## Ti2Pd on AlGaSb2(110)
ML-r2SCAN results
interfacial energy: 0.41 J m-2

## NaVSe2 (P21/m), (10-1) surface
ML-r2SCAN results
ionisation energy: 4.34 eV